Surrogate-model predictions

According to surrogate r²SCAN+rVV10, RuSb$_2$ (010) deposited on Ba$_3$As$_2$O$_8$ (0001) has a work of separation (WoS) of 0.32 J/m2.
At the surrogate r²SCAN+rVV10 level, Rb$_2$TeCl$_6$ (100) deposited on ZnSiN$_2$ (010) shows a work of separation (WoS) of 0.43 J/m2.
At the surrogate r²SCAN+rVV10 level, V$_3$B$_2$ (110) deposited on Nb$_2$Se (001) shows a work of separation (WoS) of 3.02 J/m2.
According to surrogate r²SCAN+rVV10, RuB$_2$ (100) deposited on NiSi (111) has a work of separation (WoS) of 3.45 J/m2.
According to surrogate r²SCAN+rVV10, Co$_2$MnGa (100) deposited on NiAl (110) has a work of separation (WoS) of 4.03 J/m2.
At the surrogate r²SCAN+rVV10 level, YZn (100) deposited on VRh$_3$ (100) shows a work of separation (WoS) of 4.12 J/m2.
At the surrogate r²SCAN+rVV10 level, Cu (111) deposited on LiCl (100) (remark: this method failed a lab check: work of separation) shows a work of separation (WoS) of 0.35 J/m2.
According to surrogate r²SCAN+rVV10, ZrAl$_3$ (001) deposited on Ta$_2$AlC (0001) has a work of separation (WoS) of 4.32 J/m2.
According to surrogate r²SCAN+rVV10, TmMg (100) deposited on TaON (100) (remark: this method failed a lab check: work of separation) has a work of separation (WoS) of 3.22 J/m2.
At the surrogate r²SCAN+rVV10 level, RbHoS$_2$ (0001) deposited on BaSnO$_3$ (100) shows a work of separation (WoS) of 0.52 J/m2.
At the surrogate r²SCAN+rVV10 level, TiH$_2$ (101) deposited on Zr$_3$Al$_3$C$_5$ (0001) shows a work of separation (WoS) of 1.93 J/m2.
At the surrogate r²SCAN+rVV10 level, Au (100) deposited on ScSb (100) shows a work of separation (WoS) of 1.9 J/m2.
At the surrogate r²SCAN+rVV10 level, MgPd (110) deposited on TiRe (110) shows a work of separation (WoS) of 4.03 J/m2.
At the surrogate r²SCAN+rVV10 level, Al (100) deposited on GdScO$_3$ (001) (remark: this method failed a lab check: work of separation) shows a work of separation (WoS) of 1.3 J/m2.
According to surrogate r²SCAN+rVV10, Hf$_3$Al$_3$C$_5$ (0001) deposited on Bi$_2$MoO$_6$ (100) (remark: this method failed a lab check: work of separation) has a work of separation (WoS) of 2.55 J/m2.
At the surrogate r²SCAN+rVV10 level, Ti(0001) on La2SiO5(−101) (X1 oxyorthosilicate structure) (remark: this method failed a lab check: a work of adhesion's change between two substrates) shows an interfacial cleavage energy of 1.74 J/m2.
According to surrogate r²SCAN+rVV10, Pnma YAlO3(100) on C2/c BiVO4(010) has a work of separation (WoS) of 1.57 J/m2.
At the surrogate r²SCAN+rVV10 level, P-1 Nb2Se9(001) on Fm-3m MgO(100) shows a work of separation (WoS) of 0.26 J/m2.
At the surrogate r²SCAN+rVV10 level, LiPd (10$\bar{1}$0) deposited on Ca$_2$Ge (100) (remark: this method failed a lab check: work of separation) shows a work of separation (WoS) of 1.73 J/m2.
At the surrogate r²SCAN+rVV10 level, ScSb (100) deposited on RuS$_2$ (100) (remark: this method failed a lab check: work of separation) shows a work of separation (WoS) of 1.55 J/m2.
According to surrogate r²SCAN+rVV10, fcc Co (110) deposited on hexagonal NbN (10$\bar{1}$1) has a work of separation (WoS) of 3.83 J/m2.
According to surrogate r²SCAN+rVV10, P6222 NbSi2(10-10) on Im-3m Nb(110) has a work of separation (WoS) of 4.97 J/m2.
According to surrogate r²SCAN+rVV10, V$_8$N (100) deposited on Bi$_4$Se$_3$ (0001) has a work of separation (WoS) of 3.06 J/m2.
At the surrogate r²SCAN+rVV10 level, Pnma IrSi(101) on I4/mmm ZrAl3(001) shows a work of separation (WoS) of 3.22 J/m2.